Estimates, from a fitted model

ML-estimated Debye temperature θ_D [kelvin]
Ni$_2$CoBSb$_2$O$_{10}$ | 510
BaK$_2$SnSe$_4$ (barium potassium tin selenide) | 170
EuFe2Si2 | 370
Yb-Cu-Ga compound YbCu$_{8.2}$Ga$_{3.8}$ | 310
PdAlNi2 | 390
AlSiMo (Cmcm, orthorhombic) | 590
MnAl$_4$FeCoCu | 510
BaCu$_2$N$_2$ (barium copper nitride) | 290
ErW | 210
CuIr2Te3.95O0.05 (P-3m1) | 160
GdNaSe$_2$ (gadolinium sodium selenide) | 230
Rb-Ga-Pb compound Rb$_5$GaPb$_8$ | 110
Ce(ZnGe)$_2$ | 290
NdCuGe (neodymium copper germanide) | 300
Ca-Er-Bi compound Ca$_{3.7}$Er$_{0.3}$Bi$_3$ (I-43d, cubic) | 190
Ho3Rh | 150